Estimated by a model fitted to DFT

At the ML-HSE level, Be on Hf's site next to interstitial Li in monoclinic HfO2 in P21/c (remark: shallow levels aren't counted) shows a (2+/+) level relative to the valence band maximum of 0.4 eV.